# Output of a DFT surrogate for real and hypothetical materials (not first-principles results)

Calculations on R$\bar{3}$m B$_{13}$C$_{2}$ (0001)/Pnna GeAsSe (001) with ML-r2SCAN+rVV10 (remark: this method failed a lab check) yield a work of separation of 1.53 J/m². Calculations on Os (0001) in contact with S-terminated 211 MAX-type Ti$_{2}$SC (0001) with ML-r2SCAN+rVV10 (remark: this method failed a lab check) yield a work of separation of 2.41 J/m². Calculations on K$_{2}$TlLaI$_{6}$ in R3 with ML-r2SCAN+rVV10 yield an estimated band gap of 3.29 eV. With ML-HSE06+SOC, we obtain for the junction between AlAs and AlP$_{0.25}$As$_{0.75}$, pseudomorphic on Ge(110) (remark: this method failed a lab check) a hole barrier from the first layer into the second of 0.10 eV. With ML-HSE06, we obtain for the (210) face of TlInTeSe$_{4}$ in I$\bar{4}$ (from the bulk band edges) an ionization potential of 5.66 eV. With ML-r²SCAN, we obtain for the (0001) surface of Si2PbO in P-31c a surface energy of 0.10 J/m2. Calculations on the (11-20) surface of NaBa3N in P63/mmc with ML-r2SCAN+rVV10 yield a work function of 2.48 eV. With ML-HSE06, we obtain for C2H3FCuBr in Pnma an electronic permittivity of 2.81. With ML-r²SCAN, we obtain for Mg$_{2}$RuBr$_{6}$ in P$\bar{3}$1m a static dielectric constant of 5.68. With ML-r²SCAN, we obtain for a Mo$_{3}$Ca gate on HfO$_{2}$, interfacial oxygen 7 nm⁻² (remark: a learned potential made the glass; this method failed a lab check) an effective work function of 3.39 eV. Calculations on a LuSi$_{3}$ gate on HfO$_{2}$ with ML-r²SCAN (remark: a learned potential made the glass; this method failed a lab check) yield an effective work function of 3.61 eV. With ML-r2SCAN+rVV10 with HSE06 band edges, we obtain for P42/mnm IrO2(101) on P63mc AlN(10-10) (remark: this method failed a lab check) an electron barrier of 3.66 eV. With ML-r2SCAN+rVV10, we obtain for an isolated Ni impurity in C (carbon) in R$\bar{3}$m a heat of solution from its element of 5.36 eV. With ML-r²SCAN, we obtain for ScB$_{2}$ on AlN (000$\bar{1}$) an interface energy of 1.44 J/m². Calculations on KYO$_{2}$ in P2$_{1}$/c with ML-r²SCAN yield an electronic permittivity of 3.13. With ML-r2SCAN+rVV10, we obtain for P$\bar{4}$2$_{1}$m BaSe$_{3}$ (100)/P6$_{3}$/mmc Ti$_{2}$AlC (0001) (remark: this method failed a lab check) a work of separation of 3.87 J/m².